Output of a DFT surrogate (not calculations).

NaSm₃O₂F₆ (No. 164) was studied in ML-HSE06 (remark: 4f levels left out), where its estimated least direct gap equals 7.0 eV.

Within ML-r²SCAN, C6H8N2O (P21/c) is found to have an electron polaron mass of 5 m_e.